Surrogate-model predictions

Task: estimate the ML-HSE06 result for substitutional Sc on the Ga site directly beside an interstitial H atom in zinc-blende GaAs.
Answer: binding energy when E_F lies at the valence band's top 0.25 eV

Q: What does ML-estimated HSE06 give for substitutional Si on the Hf sublattice beside Mg at a Zr site in HfZrO4 [Pc] (an ordered alloy)?
A: The Fermi-level-dependent binding energy at the host's own trapped hole's level is 0.74 eV.

Task: estimate the estimated HSE06 result for a Fe_Mg substitution paired with titanium in place of one magnesium atom in rock-salt MgO.
Answer: binding energy (positive if they attract) (between neutral defects) 0.28 eV

Task: estimate the surrogate HSE06 result for Re on the Ga site next to a Si atom occupying a Ga site in wurtzite GaN [P63mc].
Answer: binding energy for E_F pinned at mid-gap -0.4 eV

Q: What does surrogate HSE06 give for As at a site normally held by C immediately neighbouring one Cl atom in an interstitial position in C [Fd-3m]?
A: The binding energy (positive if they attract) (As_C(+1) + Cl_i(-1) → As_C–Cl_i(0)) is 1.73 eV.

Task: estimate the ML-estimated HSE06 result for substitutional Si on the W site as a nearest neighbour of one N atom in place of a host S atom in tungstenite (WS2) [P63/mmc].
Answer: fixed-charge binding energy for N_S(-1) + Si_W(-2) → N_S–Si_W(-3) -1.07 eV

Task: estimate the ML-HSE06 result for As on C's site next to Sc on Si's site in 4H-SiC.
Answer: charge-neutral pair binding energy 3.24 eV

Task: estimate the surrogate HSE06 result for the Cd_Hf substitutional defect and F occupying one O site on neighbouring sites in monoclinic HfO2.
Answer: binding energy (positive if they attract) (between neutral defects) 5.16 eV